{"compound": "tetragonal HfSi (hafnium monosilicide)", "space_group": "I4₁/amd", "system": "(114) face", "method": "ML-DFT-r2SCAN", "surface energy [J/m2]": 1.89}
{"compound": "amorphous Ti55Fe40Si5 oxide", "method": "ML-DFT-r2SCAN", "remark": "a learned potential made the glass", "static dielectric constant": 22.5}
{"compound": "Cd4ZnTe5", "space_group": "I-4", "system": "(110) surface, from the bulk band edges", "method": "ML-r2SCAN+rVV10", "ionization potential [eV]": 5.53}
{"compound": "Al₀.₂₅Ga₀.₇₅As₀.₆₂₅Sb₀.₃₇₅/Cd₀.₃₇₅Mg₀.₆₂₅Se heterojunction, (001) orientation, at the in-plane lattice constant of AlAs₀.₃₇₅Sb₀.₆₂₅", "method": "ML-HSE06 + SOC", "remark": "this method failed a lab check", "hole barrier from the first layer into the second [eV]": 1.72}
{"compound": "a-HfO₂–crystalline HfN interface", "method": "ML-DFT-r2SCAN", "remark": "a learned potential made the glass", "unrelaxed work of separation [J/m²]": 2.78}
{"compound": "ZnGe2", "space_group": "R-3m", "method": "ML-r2SCAN, from the Fermi surface", "mean plasma frequency [eV]": 4.49}
{"compound": "orthorhombic Ir₂Mo₃Cu₃", "space_group": "Pmm2", "method": "ML-DFT-r2SCAN", "formation energy [eV/atom]": -0.06}
{"compound": "Pm-3m NdB6(111) on P42/mnm CoF2(101)", "method": "ML-r2SCAN+rVV10 with HSE06 band edges", "remark": "this method failed a lab check; 4f levels left out", "electron barrier [eV]": 2.31}
{"compound": "Pm-3m NiAl(110) on P3221 SiO2(10-10)", "method": "ML-r2SCAN+rVV10 with HSE06 band edges", "remark": "this method failed a lab check", "electron barrier [eV]": 3.53}
{"compound": "Ge3N4", "space_group": "P31c", "system": "Bi on Ge's site", "method": "ML-r2SCAN with HSE06 band edges", "remark": "further charges may be stable", "transition level above valence band (0/-1) [eV]": 2.00}
{"compound": "trigonal Sr₂GeO₄ (strontium orthogermanate)", "space_group": "P3̄m1", "method": "ML-HSE06, on the structure from r2SCAN", "electronic permittivity in HSE06": 2.93}
{"compound": "hexagonal SnSc₃Sb₂", "space_group": "P6₃/mmc", "system": "(101̄0) face", "method": "ML-r2SCAN+rVV10", "work function [eV]": 4.18}